Estimated by a model fitted to DFT

| Crystal | Space group | System | Theory | Result |
|---|---|---|---|---|
| Si | Fd-3m | Co interstitial with charge +3, diamond-cubic | ML-predicted r2SCAN | migration barrier 1.01 eV |
| GaN | P63mc | Cr(i)(+1), wurtzite | ML-HSE06 | migration barrier 1.46 eV |
| HfO2 | Pca21 | B_Hf–V_Hf complex carrying total charge -5, polar orthorhombic | ML-predicted r2SCAN | migration barrier 2 eV |
| Al2O3 | - | interstitially diffusing Bi [+5], corundum | surrogate r2SCAN | migration barrier 4.67 eV |
| zinc-blende ZnTe | - | Au atom at an interstitial site, q = -1 | surrogate HSE06 | rate-limiting migration barrier 0.81 eV |
| crystalline InGaZnO4, with Ga and Zn ordered in rows | - | +2 state of Ca on interstitial sites | ML-predicted r2SCAN | rate-limiting migration barrier 1.15 eV |
| In2O3 | - | interstitially diffusing Bi with charge +1, bixbyite | ML-r2SCAN | migration barrier 1.35 eV |
| SiC | P63mc | vacancy-mediated W_Si (V_Si partner), q = +1, 4H | ML-HSE06 | diffusion barrier 5.82 eV |
| bixbyite Sc2O3 | - | Pt interstitial, q = +2 | ML-predicted HSE06 | kinetic barrier to long-range diffusion 1.95 eV |
| TiO2 | - | interstitial Co atoms [+1], anatase | surrogate HSE06 | migration barrier 0.86 eV |
| cubic BN | - | Ca interstitial with charge +2 | estimated r2SCAN | activation energy for migration 2 eV |
| Y3Al5O12 | - | interstitially diffusing Ta in the +2 charge state, garnet | ML-r2SCAN | migration enthalpy 1.35 eV |
| YF3 | Pnma | +5 state of interstitial Ta, orthorhombic | surrogate HSE06 | diffusion barrier 2.54 eV |
| YOF | R-3m | migration of interstitial Br, rhombohedral, charge -1 | surrogate r2SCAN | migration barrier 1.18 eV |
| GaSb | F-43m | interstitial Pt atoms in the 0 charge state, zinc-blende | ML-HSE06 | energy barrier for diffusion (excluding formation) 0.54 eV |
| zinc-blende InP | - | diffusing Mn interstitials, q = +3 | ML-r2SCAN | migration barrier 1.21 eV |
| Pt | Fm-3m | interstitial F, fcc | ML-r2SCAN | long-range migration barrier 0.97 eV |
| Co | P63/mmc | diffusing N interstitials, hcp | surrogate r2SCAN | migration energy 1.2 eV |
| Ga2O3 | C2/m | Cr on interstitial sites with charge +2, β-phase | ML-r2SCAN | migration energy 0.77 eV |
| GeO2 | P42/mnm | substitutional Mn on the Ge sublattice diffusing with a Ge vacancy in charge state -4, rutile | estimated HSE06 | diffusion barrier 2.81 eV |
| ZnSe | F-43m | Ta_int^+4, zinc-blende | ML-estimated r2SCAN | kinetic barrier to long-range diffusion 1.56 eV |
| Ge | Fd-3m | vacancy-assisted Sr on Ge sites (with V_Ge) in the -2 charge state, diamond-cubic | ML-estimated r2SCAN | energy barrier for diffusion (excluding formation) 1.95 eV |
| WSe2 | P63/mmc | +1 state of Bi atom at an interstitial site, bulk 2H | ML-estimated r2SCAN | migration barrier 1.5 eV |
| fluorite CaF2 | - | Ta_int^+3 | ML-predicted r2SCAN | migration enthalpy 2.16 eV |
| SnO2 | - | +2 state of Cr_i, rutile | ML-r2SCAN | migration barrier 1.01 eV |
| ZnS | - | interstitially diffusing Be in the +2 charge state, zinc-blende | surrogate r2SCAN | migration barrier 0.8 eV |
| CdTe | - | Ru interstitial [+1], zinc-blende | ML-predicted r2SCAN | migration barrier 0.53 eV |
| C | Fd-3m | Nb_C-V_C pair with charge 0, diamond-cubic | ML-predicted HSE06 | activation energy for migration 8.96 eV |
| CoSi2 | - | S(Si) diffusing via V(Si), fluorite-type | estimated r2SCAN | energy barrier for diffusion (excluding formation) 2.1 eV |
| Cu2O | Pn-3m | P migration by the interstitial mechanism, cuprite, charge +1 | surrogate r2SCAN | migration enthalpy 0.74 eV |
| Si2N2O | - | C_N with a neighbouring V_N, q = 0, orthorhombic | ML-r2SCAN | migration energy 4.58 eV |
| SiGe | F-43m | O migration by the interstitial mechanism, ordered zinc-blende, charge -2 | ML-estimated r2SCAN | migration barrier 1.85 eV |